Estimates for ideal, clean interfaces

surrogate r2SCAN+rVV10 gives Pm-3m TbHg(110) on P-6m2 MoP(10-11) a work of separation (WoS) of 3 J m⁻².
surrogate r2SCAN+rVV10 predicts that Li(110) in contact with N-terminated antiperovskite-structured Ti3AlN(111) (remark: this method has passed no lab check, and failed one on pairs that react) has an interfacial cleavage energy of 2.08 J m⁻².
surrogate r2SCAN+rVV10 gives I4/m Nb4N5(100)/P63/mmc Zr(10-10) a work of separation (WoS) of 3.8 J m⁻².
surrogate r2SCAN+rVV10 gives Pnma ZrPtGe(100) on Pm-3m SrTl(110) a work of separation (WoS) of 2 J m⁻².
surrogate r2SCAN+rVV10 predicts that Fm-3m Ir(110)/P-3m1 Mg3Sb2(10-11) (remark: this method failed a lab check: work of separation) has a work of separation (WoS) of 2.99 J m⁻².
surrogate r2SCAN+rVV10 gives P6/mmm AlB2(0001) on I4/mmm Sr4As2O(101) (remark: this method failed a lab check: work of separation) a work of separation (WoS) of 1.12 J m⁻².
surrogate r2SCAN+rVV10 predicts that Fd-3m MgCu2(111) on P42/nmc HgI2(001) (remark: this method failed a lab check: work of separation) has a work of separation (WoS) of 1.32 J m⁻².
surrogate r2SCAN+rVV10 gives P63/mmc Ti2GaN(0001)/P42/mnm TaO2(110) a work of separation (WoS) of 3.66 J m⁻².
surrogate r2SCAN+rVV10 predicts that P63/mmc V2AlC(0001)/P-3m1 Ba5Nb4O15(0001) (remark: this method failed a lab check: work of separation) has a work of separation (WoS) of 2.01 J m⁻².
surrogate r2SCAN+rVV10 gives P6/mmm MgB2(10-10)/P42/nmc ZrO2(100) (remark: this method failed a lab check: work of separation) a work of separation (WoS) of 2.44 J m⁻².
surrogate r2SCAN+rVV10 gives Fm-3m ScAs(100)/Pnma Ru2Si(001) a work of separation (WoS) of 2.21 J m⁻².
surrogate r2SCAN+rVV10 predicts that P63/mmc TiSe(10-10)/Fm-3m SrTe(100) (remark: this method failed a lab check: work of separation) has a work of separation (WoS) of 0.32 J m⁻².
surrogate r2SCAN+rVV10 predicts that Pbcn W2C(010) on Pm-3m PrHg(111) has a work of separation (WoS) of 3.29 J m⁻².
surrogate r2SCAN+rVV10 predicts that Fm-3m Rh(110)/P-3m1 Cs2PtC2(10-10) (remark: this method failed a lab check: work of separation) has a work of separation (WoS) of 0.8 J m⁻².
surrogate r2SCAN+rVV10 predicts that Pnma IrGe(001)/Fm-3m LiF(100) (remark: this method failed a lab check: work of separation) has a work of separation (WoS) of 0.38 J m⁻².
surrogate r2SCAN+rVV10 predicts that Li(110) in contact with N-terminated TaN(0001) (tungsten carbide type) (remark: this method has passed no lab check, and failed one on pairs that react) has an interfacial cleavage energy of 4.11 J m⁻².
surrogate r2SCAN+rVV10 gives Fd-3m ScNi2(111)/P63/mmc Dy(10-11) a work of separation (WoS) of 3.22 J m⁻².
surrogate r2SCAN+rVV10 gives Pnma GdGaO3(100)/R-3 ZnTiO3(10-14) a work of separation (WoS) of 2.26 J m⁻².
surrogate r2SCAN+rVV10 predicts that Cu(111) on Li2O(111) (antifluorite structure) (remark: this method failed a lab check: a work of adhesion's change between two substrates) has an interfacial cleavage energy of 0.63 J m⁻².
surrogate r2SCAN+rVV10 predicts that Pm-3m ZrRh3(100) on Fd-3m LaPt2(111) has a work of separation (WoS) of 3.93 J m⁻².
surrogate r2SCAN+rVV10 predicts that R-3m Bi2Te2Se(0001)/Fm-3m HfO2(111) has a work of separation (WoS) of 0.27 J m⁻².
surrogate r2SCAN+rVV10 gives P6/mmm YGa2(11-20) on P63/mmc Co(10-10) a work of separation (WoS) of 3.21 J m⁻².
surrogate r2SCAN+rVV10 predicts that Fm-3m Ag(111)/Fddd InOF(100) (remark: this method failed a lab check: work of separation) has a work of separation (WoS) of 1.11 J m⁻².
surrogate r2SCAN+rVV10 predicts that P63/mmc Mg(0001)/Cmcm ZrSi2(010) has a work of separation (WoS) of 2.2 J m⁻².
surrogate r2SCAN+rVV10 predicts that P6/mmm TaB2(0001)/Pnma LaScO3(100) (remark: this method failed a lab check: work of separation) has a work of separation (WoS) of 2.05 J m⁻².
surrogate r2SCAN+rVV10 gives Fm-3m GeTe(110) on Pnma LaYO3(001) a work of separation (WoS) of 1.11 J m⁻².
surrogate r2SCAN+rVV10 gives P-3c1 Mg4Nb2O9(0001)/Fm-3m K2O(111) a work of separation (WoS) of 0.76 J m⁻².
surrogate r2SCAN+rVV10 predicts that C2/m TaSb2(20-1) on P63/mmc Ti(10-10) has a work of separation (WoS) of 3.27 J m⁻².
surrogate r2SCAN+rVV10 gives Fm-3m DyH2(110)/I4/mmm Ba2HfS4(110) (remark: this method failed a lab check: work of separation) a work of separation (WoS) of 0.98 J m⁻².
surrogate r2SCAN+rVV10 gives Pm-3n V3Ge(110) on Fd-3m Si(110) (remark: this method failed a lab check: work of separation) a work of separation (WoS) of 4.93 J m⁻².
surrogate r2SCAN+rVV10 predicts that Cmcm NbB(010) on Cmc21 Si2N2O(110) (remark: this method failed a lab check: work of separation) has a work of separation (WoS) of 2.91 J m⁻².
surrogate r2SCAN+rVV10 predicts that Pmmn Ag3Sn(001)/Pmn21 AgCu2PS4(110) (remark: this method failed a lab check: work of separation) has a work of separation (WoS) of 0.64 J m⁻².